TiSb2(112)/RuO2(110) stack, lattice match 2 | ML-r²SCAN+rVV10 (remark: this method failed a lab check) | work of separation: 2.59 J/m²
Sb(0001)/Sr-terminated SrHfO3(010) | ML-r²SCAN+rVV10 with HSE06 band edges | electron barrier: 3.81 eV
Fe7B3 in No. 186, Va_{Fe} (q = 0), Fe-rich | ML-r2SCAN meta-GGA | defect formation energy: 1.62 eV
Mg4CaO5 in No. 87, Va_{Mg} (q = 0), Mg-rich | ML-r2SCAN meta-GGA | defect formation energy: 8.48 eV
Sc2O2(SeO4) in No. 68 | ML-HSE06 hybrid DFT | estimated band gap: 5.03 eV
potassium hexafluorogermanate in No. 164, Al_{Ge} | ML-HSE06 hybrid DFT (remark: further charges may be stable) | transition level above valence band (0/-1): 2.03 eV
CrTi2As2O8 in No. 1 | ML-r²SCAN+U | bulk modulus: 46.6 GPa
amorphous Ge34Si19Se47 | an ML model of a learned potential | density: 4.00 g/cm³
amorphous Si49Al29Zr22 oxide | ML-r²SCAN+rVV10 (remark: a learned potential made the glass) | density: 3.13 g/cm³
Zr6GeTa2O18 in C2/c, (001) surface, from the bulk band edges | ML-r2SCAN meta-GGA | ionization energy: 6.79 eV
crystalline Rh3Ta on amorphous ZrO2 with 7 O/nm² between them | ML-r2SCAN meta-GGA (remark: a learned potential made the glass; this method failed a lab check) | effective work function: 5.04 eV
junction between CdSe1−xTex (x = 0.125) and GaAs1−xSbx (x = 0.4375), strained to GaSb (001) | ML-HSE06 with spin–orbit coupling (remark: this method failed a lab check) | hole barrier from the first layer into the second: -1.06 eV
InAlS3 in No. 9, at 300 K | ML-r²SCAN+rVV10 | isotopically pure lattice thermal conductivity: 4.2 W/(m K)
Tm3Zr(001) surface in No. 11 | ML-r2SCAN meta-GGA | work function: 3.23 eV
Co2FeSi(110) contact to CdTe(110) | ML-r²SCAN+rVV10 with HSE06 band edges (remark: this method failed a lab check) | electron barrier: -0.12 eV
Mg5Be4In3PdPt in C2/m, (100) surface | ML-r2SCAN meta-GGA | work function: 3.87 eV
ruthenium in No. 194, dilute solid solution of phosphorus | ML-r2SCAN meta-GGA | heat of solution from its element: 0.13 eV
NaScO2(10-14)/HgCdO2(11-1) stack | ML-r²SCAN+rVV10 (remark: this method failed a lab check) | work of separation: 0.79 J/m²
TlScCr2O8(01-12) surface in No. 164 | ML-r²SCAN+rVV10 | ionization energy: 7.79 eV
Sc2Co2Cu3NiRu2 in No. 63 | ML-r2SCAN meta-GGA | energy of formation: -0.16 eV/atom
junction between AlxGa1−xSb (x = 0.875) and Al0.5625Ga0.4375As0.125Sb0.875, strained to InP (001) | ML-HSE06 with spin–orbit coupling (remark: this method failed a lab check) | electron barrier from the first layer into the second: 0.09 eV
RbLaO2(0001)/monoclinic MoTe2(001) stack | ML-r²SCAN+rVV10 (remark: this method failed a lab check) | work of separation: 0.34 J/m²
TaGeH(10-11) surface in No. 187 | ML-r2SCAN meta-GGA | surface energy: 1.88 J/m2
junction between InxGa1−xAs (x = 0.375) and In0.125Ga0.875As0.25P0.75, strained to InAs (110) | ML-HSE06 with spin–orbit coupling (remark: this method failed a lab check) | hole barrier from the first layer into the second: 0.05 eV